Values estimated by a neural network for real and hypothetical materials (not calculations).

BaTi in contact with amorphous Al₂O₃ was studied in ML-r²SCAN (remark: a learned potential made the glass; this method failed a lab check), where its eWF equals 3.24 eV.
Within ML-r²SCAN, crystalline In₃AlC₄ in contact with amorphous HfO₂, with 7 interfacial O atoms per nm² (remark: a learned potential made the glass; this method failed a lab check) is found to have an eWF of 4.21 eV.